{"formula": "orthorhombic molybdenum zirconium boride (Mo2ZrB2)", "sg": "Immm, no. 71", "xc": "ML-DFT-PBEsol", "bulk modulus K [GPa]": 255}
{"formula": "Rh host with Pd solute at T = 900 K", "xc": "ML-DFT-r2SCAN", "free energy of solute segregation to grain boundaries [eV]": -0.24}
{"formula": "rhombohedral Ca4Sc2SiGe2Au9", "sg": "R3m, no. 160", "xc": "ML-DFT-r2SCAN", "bulk modulus K [GPa]": 84}
{"formula": "tetragonal tantalum molybdenum antimonide (Ta3Mo2Sb)", "sg": "P4/nmm, no. 129", "case": "(111) facet", "xc": "ML-r2SCAN+rVV10", "specific surface energy [J/m²]": 2.31}
{"formula": "cubic barium niobium oxide (BaNbO3)", "sg": "Pm-3m, no. 221", "case": "(110) facet", "xc": "ML-DFT-r2SCAN", "specific surface energy [J/m²]": 1.51}
{"formula": "Ba2CaUO6", "sg": "P21/c", "case": "(100) surface", "xc": "ML-DFT-r2SCAN", "E_vac − E_VBM [eV]": 5.03}
{"formula": "monoclinic KGaH2AsO4F3", "sg": "C2/c, no. 15", "xc": "ML-DFT-r2SCAN", "m_h [mₑ]": 13.6}
{"formula": "orthorhombic magnesium hafnium antimonide (MgHf2Sb3)", "sg": "Immm, no. 71", "case": "(150) facet", "xc": "ML-DFT-r2SCAN", "specific surface energy [J/m²]": 0.66}